This document contains no calculations or measurements, only machine-learned estimates of what each named method would give. Some random noise has been added.

The defect-pair binding energy (all species neutral, positive for attraction) obtained with estimated HSE06 for Sc at a site normally held by Zn and the C_i defect on neighbouring sites in ZnS is 2.97 eV.
If you need the pairwise binding energy for monolayer MoSe2 containing a vacancy on the Mo sublattice and substitutional Li on the Mo site as nearest neighbours (remark: all defects neutral), estimated HSE06 gives 0.6 eV.
Note on the W_i defect paired with an interstitial N atom at nearest-neighbour distance in fluorite CaF2: binding energy (neutral pair relative to its separate neutral parts, positive if bound) with estimated HSE06 is 8.7 eV.
[estimated HSE06] The binding energy (energy released when two neutral defects form a neutral pair) for an extra N atom between lattice sites with Zn substituting for B as its nearest neighbour in cubic BN is 2.0 eV.
If estimated HSE06 is used for a defect pair in monolayer WSe2 with the Ni adatom next to an adsorbed B atom, the resulting pair binding energy (energy of the isolated neutral defects minus that of the neutral pair) is 0.9 eV.
For a single Be atom replacing Sn in the first coordination shell of N at a site normally held by O in SnO, we find the estimated HSE06 binding energy (neutral pair relative to its separate neutral parts, positive if bound) to be 0.3 eV.
The estimated HSE06 result for the pair dissociation energy (energy needed to split the neutral pair into isolated neutral defects) of vanadium at an interstitial site and substitutional S on the O site on neighbouring sites in Ga2O3 (C2/m) is -0.5 eV.
The estimated HSE06 data give the defect-defect binding energy for a single In vacancy and La substituting for Ga side by side in In0.5Ga0.5As, with In and Ga in alternate (001) planes (the real alloy is mostly random) (remark: all defects neutral) as 0.77 eV.
The estimated HSE06 value of the pairing energy (isolated neutral defects minus neutral pair, positive if bound) for the nearest-neighbour configuration of a single O atom replacing Se and the Pd adatom in monolayer MoSe2 is 0.8 eV.
Result for H at an interstitial site in the first coordination shell of one Zr atom in place of a host La atom in rhombohedral LaAlO3, estimated HSE06 level, neutral complex binding energy: 2.00 eV.
If you need the binding energy (neutral pair relative to its separate neutral parts, positive if bound) for ZnS (F-43m) containing the Zr-on-Zn substitution and H at an interstitial site as nearest neighbours, estimated HSE06 gives 2.4 eV.
Next is the F_i defect adjacent to Cl at an interstitial site in BN (P63/mmc), where estimated HSE06 puts the binding energy (energy released when two neutral defects form a neutral pair) at about 1.85 eV.
Question: For Se substituting for O directly beside As on the Si sublattice in α-quartz SiO2, what is the binding energy (cost of moving the two defects far apart, all species neutral) in estimated HSE06? Answer: about 1.4 eV.
Checked the estimated HSE06 defect-defect binding energy for a complex of Ba at a site normally held by Zr and Pd substituting for Zr at nearest-neighbour separation in zircon, ZrSiO4 (remark: all defects neutral) and got 0.99 eV.
